Neural-network predictions for real and hypothetical materials.

We ran ML-hybrid DFT (HSE06) on Al on C's site in ZnH4C4O4 in C2/c (remark: further charges may be stable) and found that its (+/0) charge transition level above the VBM is 2.6 eV.

We ran ML-hybrid DFT (HSE06) on V_As in CaAs in P-62m (remark: further charges may be stable) and found that its (+/0) charge transition level above the VBM is 0.3 eV.

When Hf_Te in Hf2O3Te in Pca2_1 is calculated with ML-r2SCAN with HSE06 band edges (remark: further charges may be stable), the (+/0) charge transition level above the VBM is 1.4 eV.

We ran ML-hybrid DFT (HSE06) on V on Zn's site in RbZn2(HPO4)(PO4) in P-1 (remark: further charges may be stable) and found that its (+/0) charge transition level above the VBM is 4.0 eV.

We ran ML-hybrid DFT (HSE06) on H_i in Zn2HgS3 in Fdd2 (remark: further charges may be stable) and found that its (+/0) charge transition level above the VBM is 2.0 eV.

When Pd on Cu's site in CaCu2O4 in I41/a is calculated with ML-r2SCAN with HSE06 band edges (remark: further charges may be stable), the (+/0) charge transition level above the VBM is 1.4 eV.

When Pd on B's site in B7AsO12 in P31 is calculated with ML-r2SCAN with HSE06 band edges (remark: further charges may be stable), the (+/0) charge transition level above the VBM is 1.7 eV.

We ran ML-hybrid DFT (HSE06) on Se_Mg in ordered Mg0.5Cd0.5Se in I-42d (remark: further charges may be stable) and found that its (+/0) charge transition level above the VBM is 0.8 eV.

We ran ML-hybrid DFT (HSE06) on Al on Zn's site in Zn4V2O9 in P21 (remark: further charges may be stable) and found that its (+/0) charge transition level above the VBM is 2.8 eV.

When Ga_Cd in ordered Hg0.125Cd0.875Te in F-43m is calculated with ML-DD-RSH-CAM (remark: further charges may be stable), the (+/0) charge transition level above the VBM is 1.6 eV.

We ran ML-r2SCAN with HSE06 band edges on La_Sc in Sc2SrO6 in P-31m (remark: further charges may be stable) and found that its (+/0) charge transition level above the VBM is 1.0 eV.

When Si_i in ZnSiN2 in C222 is calculated with ML-hybrid DFT (HSE06) (remark: further charges may be stable), the (+/0) charge transition level above the VBM is 3.3 eV.